Rough figures, taken from calculations and perturbed at random

Task: estimate the approximate DFT-HSE06 result for an O–vacancy defect pair (O$_\text{C}$–v$_\text{Si}$) in 4H-SiC.
Answer: ε(0/+1) − E$_v$ 0.96 eV

Q: What does approximate DFT-HSE06 give for a missing Ga atom in alpha-GaN?
A: The ε(-1/0) − E$_v$ is 1.07 eV.